Calculated results with some random noise added

We ran approximate HSE on the Sr$_\text{Hf}$–V$_\text{O}$ pair in ferroelectric orthorhombic hafnium oxide (remark: the host may rearrange around Sr_Hf–v_O(+2)) and found that its complex binding energy for Sr$_\text{Hf}^{×}$ + V$_\text{O}^{••}$ ⇌ (Sr$_\text{Hf}$–V$_\text{O}$)$^{••}$ (positive means attraction) is 0.95 eV.